These calculated values have been blurred a little, so none is exact.

Using approximate DFT-r2SCAN, we find that the metastable transition level ε(+2/+1) measured from the VBM for an O-site vacancy in theta-aluminum(III) oxide is about 2.4 eV.
Property: metastable transition level ε(-2/-3) measured from the VBM; system: a Sr–Sr defect pair (Sr_Hf–Sr_Hf) in monoclinic hafnium(IV) oxide (remark: the host may rearrange around Sr_Hf–Sr_Hf(-2)); approximate DFT-HSE06 value: about 2.6 eV.
The entry for Al on Hf's site next to S on O's site in monoclinic HfO2 (P21/c) (remark: a level of Al_Hf–S_O may be missing) records the approximate DFT-r2SCAN metastable transition level ε(0/-1) measured from the VBM as 1.30 eV.
Method: approximate DFT-r2SCAN; property: metastable transition level ε(-2/-3) measured from the VBM; structure: a Ba–Y defect pair (Ba_Hf–Y_Hf) in monoclinic hafnium(IV) oxide; value: 1.2 eV.
We report the approximate DFT-HSE06 metastable transition level ε(+7/+6) measured from the VBM for a C–Sn defect pair (C_O–Sn_In) in bixbyite diindium trioxide (#206) (remark: C_O–Sn_In(+7) has rearranged away from the named sites; C_O–Sn_In(+7) may not be converged) as 0.66 eV.
For Ge vacancy in α-quartz GeO2 (P3121) (remark: v_Ge can rearrange into a lower defect), we find the approximate DFT-HSE06 metastable transition level ε(-2/-3) measured from the VBM to be 5.1 eV.
The metastable transition level ε(-1/-2) measured from the VBM that approximate DFT-HSE06 assigns to Mg on Al's site next to a vacancy of Al in rhombohedral LaAlO3 (R-3c) is about 0.80 eV.
[approximate DFT-HSE06] The metastable transition level ε(0/-1) measured from the VBM for a C–Ti defect pair (C_O–Ti_Zr) in monoclinic zirconium(IV) oxide is 3.98 eV.
Based on approximate DFT-HSE06, the metastable transition level ε(-2/-3) measured from the VBM for an As–C defect pair (As_Si–C_O) in low quartz (silicon(IV) oxide) (remark: As_Si–C_O(-3) has rearranged away from the named sites; the host may rearrange around As_Si–C_O(-3); As_Si–C_O(-3) may not be converged; As_Si–C_O can rearrange into a lower defect) is estimated at about 6.1 eV.
At the approximate DFT-r2SCAN level, the metastable transition level ε(+3/+2) measured from the VBM for a S–Cu defect pair (S_O–Cu_i) in monoclinic hafnium(IV) oxide (remark: a level of S_O–Cu_i may be missing) is about 0.60 eV.
Approximate DFT-HSE06 metastable transition level ε(+1/0) measured from the VBM for O-site C in monoclinic gallium sesquioxide: about 1.60 eV.
For the metastable transition level ε(+2/+1) measured from the VBM of a vacancy–H defect pair (V_As–H_i) in zinc-blende aluminium arsenide, approximate DFT-HSE06 yields about 1.36 eV.
Our approximate DFT-r2SCAN estimate of the metastable transition level ε(+1/0) measured from the VBM for Sc-site Si in cubic scandium sesquioxide (#206) is 4.31 eV.
Question: For a Sn–Sn defect pair (Sn_Zn–Sn_Zn) in B4 zinc monoxide, what is the metastable transition level ε(+3/+2) measured from the VBM in approximate PBE0? Answer: about 1.7 eV.
Based on approximate DFT-r2SCAN, the metastable transition level ε(-2/-3) measured from the VBM for a Ca–F defect pair (Ca_Zr–F_i) in monoclinic zirconium(IV) oxide (remark: Ca_Zr–F_i can rearrange into a lower defect) is estimated at about 0.9 eV.
Turning to a F–S defect pair (F_O–S_O) in monoclinic hafnium(IV) oxide (remark: a level of F_O–S_O may be missing), the approximate DFT-r2SCAN metastable transition level ε(+2/+1) measured from the VBM amounts to 0.47 eV.
